Estimates for ideal, clean interfaces

Fm-3m Rh2P(111) on P63/mcm Hf5Ge3(0001)
functional: ML-predicted r²SCAN+rVV10
work of separation: 3.7 J/m²

cubic V₃Si(110)/C15 ScNi₂(100)
functional: ML-predicted r²SCAN+rVV10
work of separation: 4.59 J/m²

orthorhombic Ir₂Si(001)/cubic AlP(110)
functional: ML-predicted r²SCAN+rVV10
remark: this method failed a lab check: work of separation
work of separation: 2.65 J/m²

CsCl-type NdZn(110)/tetragonal V₈N(100)
functional: ML-predicted r²SCAN+rVV10
work of separation: 3.27 J/m²

tetragonal MgF₂(110)/tetragonal CdZnTe₂(112) [zincblende (110)]
functional: ML-predicted r²SCAN+rVV10
work of separation: 0.53 J/m²

cubic YSe(100)/pyrite-type RuSe₂(100)
functional: ML-predicted r²SCAN+rVV10
remark: this method failed a lab check: work of separation
work of separation: 1.65 J/m²

Pnma Bi2S3(100) on I-4 ZnIn2Se4(100)
functional: ML-predicted r²SCAN+rVV10
work of separation: 0.2 J/m²

CuZn(110) on TaSi2(0001) (C40 structure)
functional: ML-predicted r²SCAN+rVV10
remark: this method has passed no lab check, and failed one on pairs that react
work of separation: 3.13 J/m²